Estimates from a network trained on simulations for possibly hypothetical materials.

We ran ML-r²SCAN+rVV10 with HSE06 band edges on Ca5P3O12F(0001) covered by YSb(100) (remark: this method failed a lab check) and found that its electron barrier is 3.01 eV.

When Ag3Ge2Cl7 (C2) is calculated with ML-r²SCAN+rVV10, the mean electron mass is 1.01 m_e.

We ran ML-r²SCAN+rVV10 on P-6m2 NbN(10-11) on P63mc AlN(10-10), fit 2 (remark: this method failed a lab check) and found that its work of separation is 2.85 J/m².

When POCl2F (No. 5) is calculated with ML-r²SCAN+rVV10, the mean electron mass is 0.91 m_e.

When Te solute in Al at 500 K is calculated with ML-r2SCAN, the free energy of segregation to grain boundaries is -1.09 eV.

We ran ML-r2SCAN on Ir8Be8MnMg3 (No. 127) and found that its energy of formation is -0.53 eV/atom.

When CeO2(111) on a hexagonal CdSe(10-10) substrate is calculated with ML-r²SCAN+rVV10 with HSE06 band edges, the valence offset (film less substrate) is -1.86 eV.

When ZnP2(001) covered by TiN(100) is calculated with ML-r²SCAN+rVV10 with HSE06 band edges (remark: this method failed a lab check), the electron barrier is 0.71 eV.